Predictions of a model fitted to DFT for materials that may not exist (not first-principles results):

Formula & Space group & Theory & Effective mass (holes) [m₀] \\
\hline
Na₂Sn₂CrO₆ & C2 & ML-r2SCAN+U & 9 \\
(NF3)2·HF & C2 & ML-r2SCAN+rVV10 & 17 \\
V₂(SO₄)₃ & P2₁/c & ML-r2SCAN+U+rVV10 & 12 \\
Cs2Li2TiS4 & P42/mcm & ML-r2SCAN+rVV10 & 1.5 \\
MgAl₆Bi₂Te₁₀Se₄ & C2/m & ML-r2SCAN meta-GGA & 1.2 \\
Ca₃P₂ & P-3m1 & ML-r2SCAN+rVV10 & 0.6 \\
NaSrInF₆ & P-31c & ML-r2SCAN meta-GGA & 23 \\
C₁₄H₁₆N₆O₂ & Cc & ML-r2SCAN+rVV10 & 9 \\
LiLuTe₂ & P3m1 & ML-r2SCAN meta-GGA & 0.5 \\
Cs₂Li₃GaO₄ & Ibam & ML-r2SCAN meta-GGA & 4 \\
PbCoHSrP2O9 & P-1 & ML-r2SCAN+U & 9 \\
Li₂WS₄ & I-42m & ML-r2SCAN+rVV10 & 1.5 \\
Fr₆Rb₂Ca₃MoBr₂₄ & P-1 & ML-r2SCAN+U+rVV10 & 5 \\
Li₂Mn₂O₇ & C2/c & ML-r2SCAN meta-GGA & 8 \\
Ca₃Ga₂S₆ & C2/c & ML-r2SCAN meta-GGA & 1.0 \\
CsRbSiSeS₂ & C2/m & ML-r2SCAN+rVV10 & 2.8 \\
Li₂B₂Se₃O₁₀ & Pnma & ML-r2SCAN meta-GGA & 5 \\
Rb₆TaSeI₈Cl & C2/c & ML-r2SCAN+rVV10 & 4 \\
RbZnScF6 & Imma & ML-r2SCAN meta-GGA & 2.3 \\
CaZn2Se3 & Cc & ML-r2SCAN meta-GGA & 1.2 \\
BaRh₂(SO₃)₄ & P2/c & ML-r2SCAN meta-GGA & 5 \\
Mg₃Mo₂PdCl₆F₁₂ & P2₁2₁2₁ & ML-r2SCAN+U & 11 \\
FrCsBaF₄ & Pnma & ML-r2SCAN meta-GGA & 5 \\
Sr₂CoSi₂O₇ & C2/c & ML-r2SCAN+U & 18 \\
KAlSb4 & Pnma & ML-r2SCAN meta-GGA & 0.4 \\
LaHo₂KO₅ & Pnma & ML-r2SCAN meta-GGA & 2.5 \\
MgTi2V2S8 & Imm2 & ML-r2SCAN meta-GGA & 3.2 \\
Ba₂Mn₃F₁₀ & C2/m & ML-r2SCAN meta-GGA & 30 \\
Ba₃ZnTiWO₉ & P6₃mc & ML-r2SCAN meta-GGA & 4 \\
KTlSnSeS₂ & C2/m & ML-r2SCAN+rVV10 & 1.0 \\
Ca2Hf2WO8 & C2 & ML-r2SCAN+U & 10 \\
Na4RuO4 & C2/m & ML-r2SCAN meta-GGA & 15 \\